Q: What does ML-r²SCAN+rVV10 give for Fr3NaPt2BiSb3 (space group P21)?
A: The formation energy is -0.5 eV per atom.